Short answer: ML-estimated linear expansion coefficient of CrBiWO6 is 7.5 10⁻⁶/K.
Short answer: ML-estimated linear expansion coefficient of Y6Co49P8 (P-1, no. 2) is 16 10⁻⁶/K.